Estimates, from a fitted model

Columns: ML-estimated total thermal conductivity [W/(cm K)]; ML-estimated polycrystalline Young's modulus [GPa]; ML-estimated bulk modulus [GPa]
BaRbF₃: 0.0189, 44.8, 38.0
BiSbRh₂: 0.201, 143, 131
NaCeS₂: 0.0204, 67, 47.6
RbAgS: 0.0081, 31.5, 25.9
ZnGe₀.₉₅Sn₀.₀₅As₂: 0.078, 99, 69
SmAgS2: 0.0094, 68, 65
BaY₂WO₇: 0.0135, 165, 124
HoGe₂Ir₂: 0.158, 160, 165